Surrogate-model predictions

wurtzite beryllium monoxide, boron hopping between interstitial positions, q = +1 by surrogate r²SCAN => migration barrier 1.13 eV